Ta2Se/AlSb(001) metal-semiconductor junction
functional: ML-DFT (r2SCAN)
interface energy: 0.3 J/m²

monolayer HfSe2 on PtTe
functional: ML-r²SCAN+rVV10 with HSE06 band edges
remark: this method failed a lab check
electron barrier: 0.3 eV

Ba6AlFeSe4S4Br2 (space group P-1)
functional: ML-r²SCAN and r²SCAN+rVV10
static permittivity: 11

elemental bismuth (space group R-3m), isolated Cu solute atom
functional: ML-r²SCAN+rVV10
heat of solution from its element: 1.6 eV